Estimates from a network trained on simulations (not first-principles results):

ML-DFT (r2SCAN) run on AuFe3As3 in Pnma finished: μ_0M = 0.004 T